Learned estimates of DFT results for possibly hypothetical materials (not simulated directly):

Task: estimate the ML-r²SCAN result for Sr8In3 (P-1).
Answer: density of states at the Fermi energy 0.229 per eV per atom

Q: What does ML-r²SCAN give for Y4ScMg3 (P4/mmm)?
A: The RMS Fermi velocity is 2.50 ×10⁵ m/s.

Task: estimate the ML-r2SCAN+U result for Dy$_8$FeCu$_3$Ru$_4$O$_{24}$ (C2/m) (remark: 4f moments left out).
Answer: max. atomic-sphere spin moment m$_s$ 3.80 Bohr magnetons

Task: estimate the ML-r²SCAN result for W$_3$Nb (Fm-3m).
Answer: R(633 nm) 57.7 %

Task: estimate the ML-r2SCAN+rVV10 result for K$_4$La$_3$Pu$_2$AlS$_{11}$ (Ama2).
Answer: electron effective mass along c 14.9 m0

Task: estimate the ML-r2SCAN+SOC result for Hf2Pt2GaSb (I-42d).
Answer: linear spin-splitting coefficient of the conduction band 0.1890 eV Å

Q: What does ML-r²SCAN give for Ca$_3$P$_2$S$_8$ (P-3m1)?
A: The crystal binding energy relative to isolated atoms is 4.12 eV per atom.

Q: What does ML-r²SCAN give for LaAgAsF (P4/nmm)?
A: The imaginary part of the interband dielectric function at 1.25 eV is 3.18.

Q: What does ML-r²SCAN give for Be3Zn3Cd4Se10 (P-43m)?
A: The polaron binding energy for electrons is 16 meV.

Q: What does ML-GGA-PBEsol give for TaPdAl (Cmcm)?
A: The mean atomic volume is 15.1 Å³ per atom.

Task: estimate the ML-r²SCAN result for MoCoZn (I4mm).
Answer: R(633 nm) 57.2 %

Q: What does ML-r²SCAN give for Y$_2$MnAl$_8$Fe (P2$_1$/m)?
A: The Poisson ratio is 0.216.

Q: What does ML-r²SCAN give for MgPtSi (Pnma)?
A: The CIELAB lightness is 80.5.

Task: estimate the ML-r²SCAN result for Ce$_3$ScIn$_4$Ge$_8$ (I4/mmm).
Answer: unsigned degree of spin polarisation at E$_F$ 0.9 %

Task: estimate the ML-r²SCAN result for In$_2$Mo$_4$N$_3$ (P-6m2).
Answer: calculated density 9.2 g/cm^3

Task: estimate the ML-r²SCAN result for Zr$_2$NiAs (Amm2).
Answer: R$_{min}$ at the reflectivity dip 43.5 %

Task: estimate the ML-r²SCAN result for GaSn2O6 (P42/mnm).
Answer: magnetization M 0.105 Bohr magnetons per atom

Task: estimate the ML-r²SCAN result for Ca4PtSi3 (Pmm2).
Answer: estimated band gap including spin-orbit coupling 0.00 eV

Q: What does ML-r2SCAN+rVV10 give for BaSnO$_3$(100) [Pm-3m] covered by Ga(100) [Cmce]?
A: The interface dipole potential is 0.56 eV.

Task: estimate the ML-r²SCAN result for Mg$_{11}$As$_6$O$_{26}$ (P-1).
Answer: electron DOS mass m$_{de}$ 0.46 m0

Task: estimate the ML-r²SCAN result for La$_5$Nb$_2$O$_{12}$ (C2/m).
Answer: Debye temperature from the first moment of the phonon density of states 573 K

Q: What does ML-r²SCAN give for ScCo$_2$NiB (P4/mmm)?
A: The max. atomic-sphere spin moment m$_s$ is 1.09 Bohr magnetons.

Task: estimate the ML-r2SCAN+rVV10 result for GeSb$_2$Te$_4$(0001) [R-3m] covered by SrO$_2$(001) [I4/mmm].
Answer: shortest film–substrate distance 3.23 Å

Q: What does ML-r2SCAN+rVV10 give for CaCuBi$_2$ (P4/nmm)?
A: The imaginary part of the interband dielectric function at 2 eV is 4.55.